Surrogate-model predictions

According to surrogate HSE06, a complex of Zn in place of one Sn atom and a F interstitial in rutile SnO2 (remark: shallow levels aren't counted) has a transition level above valence band (+1/0) of 0.42 eV.